Within ML-r2SCAN+rVV10, Sm1 Te2 in P31m, No. 157 is found to have an absorption of a small sphere in water (700 to 1350 nm) of 8.16 μm²/μm³.
Ca4 Rh3 Sb6 Y2 in P-43m, No. 215 was studied in ML-r2SCAN+rVV10, where its absorption of a small sphere in water (700 to 1350 nm) equals 8.58 μm²/μm³.